Estimates from a network trained on simulations

formula; symmetry; system; method; remark; result
FeHfO₃; Pnma, no. 62; -; ML-r²SCAN+U; -; bulk modulus 197 GPa
Pnma Ni3B(001) on F-43m SiC(100); -; -; ML-r²SCAN+rVV10 with HSE06 band edges; this method failed a lab check; barrier height ΦBn 0.64 eV
a-Te₆₇Se₂₄Ag₉; -; -; ML-r²SCAN+rVV10; a learned potential made the glass; material density 5.89 g/cm³
a-Te₄₈As₂₉Ga₁₄Se₉; -; -; ML-r²SCAN+D3; a learned potential made the glass; estimated electronic band gap ignoring tail states 1.10 eV
Cd2AlAsS2; Imm2; Al on S's site, in the growth that favours it most; ML-r²SCAN+rVV10 with HSE06 band edges; further charges may be stable; midgap formation energy 3.01 eV
a-Sn₀.₄₂Zr₀.₄Si₀.₁₈O₂; -; -; ML-r²SCAN; a learned potential made the glass; static relative permittivity 14.9
P3̄m1 La₂O₃(0001) grown on Pnma GeS(001); -; -; ML-r²SCAN+rVV10 with HSE06 band edges; -; band offset VBM(La₂O₃) − VBM(GeS) -2.01 eV
Ca₈VIn₂Tc; Pmmm, no. 47; -; ML-r²SCAN+rVV10; -; G-modulus 18.0 GPa
a-Si₀.₆Sc₀.₂₃Al₀.₁₇O₁.₃₃N₀.₃₁; -; -; an ML model of a learned potential; -; mass density ρm 2.80 g/cm³
R3̄m PdCoO₂(0001)/P6₃/mmc MoS₂(0001) interface; -; -; ML-r²SCAN+rVV10 with HSE06 band edges; this method failed a lab check; barrier height ΦBn 0.58 eV
Sr₂GeTe₄; Ama2, no. 40; -; ML-r²SCAN+rVV10; -; average electron effective mass 0.35 m_0
Ba₁₅BiCu₈W₈S₄₈; P1, no. 1; -; ML-r²SCAN+U; -; ΔHf -1.27 eV per atom